Estimated by a model fitted to DFT

We ran surrogate HSE06 on the first-neighbour pair formed by interstitial F and the B_Si substitutional defect in 4H-SiC (space group P63mc) (remark: shallow levels aren't counted) and found that its ε(0/-2) above the valence band maximum is 2.16 eV.